rubidium nickel neptunium oxide (Rb2NiNp3O12) in R-3m, rhombohedral
functional: ML-r2SCAN shifted to the HSE06 gap
birefringence at long wavelengths: 0.058

Be7P3ON9 in Pmc2_1, orthorhombic
functional: ML-r2SCAN+rVV10 shifted to the HSE06 gap
birefringence at long wavelengths: 0.039

TlFeAs2S6 in P21
functional: ML-r2SCAN shifted to the HSE06 gap
birefringence at long wavelengths: 0.202

strontium aluminum selenide (SrAl2Se4) in I422, tetragonal
functional: ML-r2SCAN+rVV10 shifted to the HSE06 gap
birefringence at long wavelengths: 0.110

Sc2NbTlFe3Sn2O18 in P-1, triclinic
functional: ML-r2SCAN shifted to the HSE06 gap
birefringence at long wavelengths: 0.242

Rb2AsH in C2, monoclinic
functional: ML-r2SCAN+rVV10 shifted to the HSE06 gap
birefringence at long wavelengths: 0.160

LiLa(CN2)2 in P2_1/m, monoclinic
functional: ML-r2SCAN shifted to the HSE06 gap
birefringence at long wavelengths: 0.51

ordered Mg0.5Zn0.5Te in I-42d, tetragonal
functional: ML-r2SCAN+rVV10 shifted to the HSE06 gap
birefringence at long wavelengths: 0.0057

Ba2MnTeSe5 in P-1, triclinic
functional: ML-r2SCAN+rVV10 shifted to the HSE06 gap
birefringence at long wavelengths: 0.79

C20H8F12N2O8Ru2 in P-1, triclinic
functional: ML-r2SCAN+rVV10 shifted to the HSE06 gap
birefringence at long wavelengths: 0.35

KLi2Cd3TeH3O9 in P-1, triclinic
functional: ML-r2SCAN shifted to the HSE06 gap
birefringence at long wavelengths: 0.033

Ga2Te3 in Cc
functional: ML-r2SCAN+rVV10 shifted to the HSE06 gap
birefringence at long wavelengths: 0.078